Machine-learning estimates, not calculations

Task: estimate the ML-predicted HSE06 hybrid DFT result for diffusion of silicon-site hafnium via silicon vacancies in silicon carbide (P63mc) (4H, q=-2).
Answer: migration barrier 3.77 eV

Q: What does estimated HSE06 hybrid DFT give for the complex formed by a silicon dopant on a gallium site and an iron dopant on a gallium site in β-gallium(III) oxide (C2/m) (remark: shallow levels aren't counted)?
A: The trap level E_t − E_v (2+/+) is 0.39 eV.

Q: What does surrogate HSE06 hybrid DFT give for the complex formed by a zirconium dopant on an aluminum site and a beryllium dopant on an aluminum site in alpha-aluminum oxide?
A: The binding energy for neutral pair from neutral constituents (isolated defects minus complex) is 5.77 eV.

Task: estimate the surrogate HSE06 hybrid DFT result for the complex formed by an iron dopant on a titanium site and a carbon dopant on a titanium site in tetragonal STO (I4/mcm).
Answer: binding energy for Fermi energy at the conduction band edge (isolated defects minus complex) 0.13 eV

Task: estimate the surrogate HSE06 hybrid DFT result for the complex formed by a vacant gallium site and a magnesium dopant on a gallium site in gallium(III) nitride.
Answer: binding energy for Fermi energy at the valence band edge (isolated defects minus complex) 1.01 eV

Q: What does ML-HSE06 hybrid DFT give for the complex formed by the beryllium interstitial and a gallium dopant on a boron site in boron nitride (F-43m)?
A: The binding energy for neutral pair from neutral constituents (isolated defects minus complex) is 0.85 eV.

Task: estimate the estimated HSE06 hybrid DFT result for the complex formed by a niobium dopant on an aluminum site and a germanium dopant on an aluminum site in aluminum nitride.
Answer: binding energy for (Ge_Al-Nb_Al)^{0} from Ge_Al^{0} + Nb_Al^{0} (isolated defects minus complex) 1.06 eV

Task: estimate the ML-predicted HSE06 hybrid DFT result for the complex formed by the beryllium interstitial and a magnesium dopant on a silicon site in low quartz (silicon dioxide) (remark: shallow levels aren't counted).
Answer: trap level E_t − E_v (+/0) 2.72 eV

Q: What does ML-estimated r2SCAN meta-GGA give for hydrogen interstitial migration in titania (I41/amd) (anatase, q=-1)?
A: The migration barrier is 0.79 eV.

Q: What does estimated HSE06 hybrid DFT give for N on O's site next to N on O's site in monoclinic HfO2 (P21/c) (remark: shallow levels aren't counted)?
A: The trap level E_t − E_v (2+/+) is 2.41 eV.

Q: What does estimated HSE06 hybrid DFT give for the complex formed by the vanadium interstitial and the hydrogen interstitial in silicon?
A: The binding energy for Fermi energy at the valence band edge (isolated defects minus complex) is 0.48 eV.

Q: What does ML-estimated r2SCAN meta-GGA give for molybdenum interstitial migration in hafnium orthosilicate (I41/amd) (zircon-type, q=+3)?
A: The migration barrier is 0.91 eV.

Q: What does ML-estimated HSE06 hybrid DFT give for the complex formed by the manganese interstitial and the potassium interstitial in m-zirconium dioxide?
A: The binding energy for neutral pair from neutral constituents (isolated defects minus complex) is 1.03 eV.

Task: estimate the surrogate HSE06 hybrid DFT result for Cl on Ge's site next to Ga on Ge's site in diamond-cubic Ge (Fd-3m) (remark: shallow levels aren't counted).
Answer: trap level E_t − E_v (2+/+) 0.35 eV

Q: What does estimated HSE06 hybrid DFT give for the complex formed by a platinum dopant on a silicon site and a palladium dopant on a germanium site in zinc-blende SiGe (an ordered alloy)?
A: The binding energy for (Pd_Ge-Pt_Si)^{2-} from Pd_Ge^{-} + Pt_Si^{-} (isolated defects minus complex) is 0.7 eV.

Q: What does ML-HSE06 hybrid DFT give for the complex formed by the iron interstitial and a copper dopant on an indium site in cubic indium(III) oxide?
A: The binding energy for (Cu_In-Fe_i)^{3+} from Cu_In^{0} + Fe_i^{3+} (isolated defects minus complex) is 1.17 eV.

Task: estimate the estimated HSE06 hybrid DFT result for Fe on Y's site next to Zr on Y's site in cubic Y2O3 (Ia-3) (remark: shallow levels aren't counted).
Answer: trap level E_t − E_v (3+/2+) 0.27 eV

Q: What does ML-estimated HSE06 hybrid DFT give for the complex formed by the chromium interstitial and a carbon dopant on an oxygen site in HZO (Pc) (an ordered alloy) (remark: shallow levels aren't counted)?
A: The trap depth E_c − E_t (+/0) is 2.57 eV.

Q: What does surrogate HSE06 hybrid DFT give for the complex formed by a substitutional selenium dopant and a substitutional magnesium dopant in cubic diamond (carbon)?
A: The binding energy for (Mg_C-Se_C)^{+} from Mg_C^{-} + Se_C^{2+} (isolated defects minus complex) is 4.51 eV.

Q: What does estimated HSE06 hybrid DFT give for Mg on Si's site next to Zn on Si's site in Si2N2O (Cmc21)?
A: The binding energy for Fermi energy at mid-gap (isolated defects minus complex) is -2.07 eV.

Q: What does ML-HSE06 hybrid DFT give for F on O's site next to In on Ge's site in alpha-quartz GeO2 (P3121) (remark: shallow levels aren't counted)?
A: The trap level E_t − E_v (0/2−) is 5.09 eV.

Task: estimate the ML-estimated HSE06 hybrid DFT result for the complex formed by a vacant gallium site and a titanium dopant on a zinc site in IGZO (P2/m) (an ordered alloy).
Answer: binding energy for Fermi energy at mid-gap (isolated defects minus complex) 1.96 eV